These calculated values have been blurred a little, so none is exact

approximate r²SCAN gives bromine hopping between interstitial positions in zinc-blende boron arsenide in F-43m (charge state -1) a migration barrier (in all three dimensions) of 0.95 eV.